NiMoTiHf (space group P4mm)
functional: ML-r²SCAN
E_form: -0.24 eV per atom